Surrogate-model predictions

Calculations on the Ga_As-Ni_i complex in zinc-blende GaAs (F-43m) with ML-predicted HSE06 (remark: shallow levels aren't counted) yield a ε(+1/0) − E_V of 0.13 eV.
Calculations on a complex of F at an interstitial site and one W atom in place of a host Zn atom at nearest-neighbour separation in crystalline InGaZnO4, with Ga and Zn ordered in rows with ML-predicted HSE06 (remark: shallow levels aren't counted) yield a +1/0 ionization level above the VBM of 2.96 eV.
Calculations on a nearest-neighbor pair of interstitial Cr and substitutional C on the O sublattice in fluorite CeO2 with ML-HSE06 (remark: shallow levels aren't counted) yield an energy of the +4/+2 transition above the valence band top of 1.9 eV.
Calculations on the P_O-K_i complex in zircon-type ZrSiO4 with estimated HSE06 (remark: shallow levels aren't counted) yield a +4/+2 ionization level above the VBM of 1.75 eV.
With ML-HSE06, we obtain for Ta on Hf's site next to Ti on Hf's site in monoclinic HfO2 (remark: shallow levels aren't counted) a transition level above valence band (0/-1) of 4.78 eV.
With estimated HSE06, we obtain for substitutional Cl on the N sublattice paired with O at a N site in wurtzite AlN (remark: shallow levels aren't counted) a thermodynamic +3/+1 level above the valence band of 3.8 eV.
Calculations on Li replacing a Si atom paired with a Sn atom occupying a Si site in α-quartz SiO2 with surrogate HSE06 (remark: shallow levels aren't counted) yield a ε(0/-1) referenced to the valence band edge of 2.03 eV.
With surrogate HSE06, we obtain for the nearest-neighbour pair of W occupying one Zr site and an interstitial Ni atom in monoclinic ZrO2 (remark: shallow levels aren't counted) a +2/+1 charge-state transition energy above the VBM of 3.01 eV.
Calculations on the nearest-neighbour configuration of one Ni atom in an interstitial position and the Sr_Ge substitutional defect in diamond-cubic Ge (Fd-3m) with surrogate HSE06 (remark: shallow levels aren't counted) yield a E(-1/-2) − E_VBM of 0.73 eV.
With ML-predicted HSE06, we obtain for C on O's site next to Nb on Si's site in zircon-type HfSiO4 (remark: shallow levels aren't counted) a transition level above valence band (-2/-3) of 6.75 eV.
Calculations on substitutional indium on the silicon sublattice next to interstitial manganese in diamond cubic Si with surrogate HSE06 (remark: shallow levels aren't counted) yield a (+1/0) level measured from the valence band maximum of 0.84 eV.
With ML-estimated HSE06, we obtain for the Al_O substitutional defect adjacent to La on the Al sublattice in α-Al2O3 (remark: shallow levels aren't counted) a transition level above valence band (+3/+1) of 3.8 eV.
With estimated HSE06, we obtain for a complex of substitutional C on the Sn sublattice and a Mn_i interstitial in rutile SnO2 (remark: shallow levels aren't counted) a transition level above valence band (+2/+1) of 1.93 eV.
Calculations on substitutional Be on the Ga site and Sc on the Ga sublattice side by side in β-Ga2O3 with ML-predicted HSE06 (remark: shallow levels aren't counted) yield a position of the 0/-1 level above the VBM of 1.17 eV.
Calculations on the B_La-Sn_La pair in hexagonal La2O3 with estimated HSE06 (remark: shallow levels aren't counted) yield a position of the +1/-1 level above the VBM of 3.57 eV.
Calculations on a nearest-neighbor pair of a Ga atom occupying a P site and Ga on the P site in zinc-blende InP (F-43m) with ML-estimated HSE06 (remark: shallow levels aren't counted) yield a +2/0 level relative to the VBM of 0.62 eV.